{"compound": "Ca3K2Si3O10", "space_group": "C2/c", "method": "ML-r2SCAN", "conduction-band effective mass [m0]": 0.49}
{"compound": "AlMn3C", "space_group": "Pm-3m", "method": "ML-r2SCAN", "estimated E_gap [eV]": 0.00}
{"compound": "C2H12Cl2N8O10Sr", "space_group": "P-1", "method": "ML-r2SCAN+rVV10", "hole effective mass [m0]": 21.0}
{"compound": "ScSiB", "space_group": "P21/m", "method": "ML-r2SCAN", "E_form [eV per atom]": -0.69}
{"compound": "Bi/CdZnTe2(001) Schottky contact", "method": "ML-r2SCAN", "interface energy per unit area [J/m^2]": 0.51}
{"compound": "Sc5Si4(100) slab", "space_group": "Pnma", "method": "ML-r2SCAN", "E_vac − EF [eV]": 3.50}
{"compound": "Cs2PbN2O6Br2", "space_group": "I4_1/amd", "method": "ML-HSE06", "high-frequency dielectric constant": 3.05}
{"compound": "Al0.1875Ga0.8125P0.6875Sb0.3125/In0.4375Al0.0625Ga0.5P interface, coherently strained to (110)-oriented Ge", "method": "ML-HSE06 with spin–orbit coupling", "remark": "this method failed a lab check", "conduction band offset Ec(In0.4375Al0.0625Ga0.5P) − Ec(Al0.1875Ga0.8125P0.6875Sb0.3125) [eV]": -0.04}
{"compound": "Hf3W/HfSiO4 stack, with 4.5 interfacial O atoms per nm²", "method": "ML-r2SCAN", "remark": "a learned potential made the glass; this method failed a lab check", "effective work function of the metal on the dielectric [eV]": 3.92}
{"compound": "Cs3KOs2O8", "space_group": "P-3m1", "method": "ML-r2SCAN", "compression modulus [GPa]": 25.3}
{"compound": "hexagonal Dy(10-10) deposited on rhombohedral ZnGeO3(0001)", "method": "ML-r2SCAN+rVV10 with HSE06 band edges", "remark": "this method failed a lab check; 4f levels left out", "electron barrier height [eV]": 0.06}
{"compound": "CsNa5Br6", "space_group": "C2/m", "method": "ML-r2SCAN+rVV10", "hole effective mass [m0]": 2.55}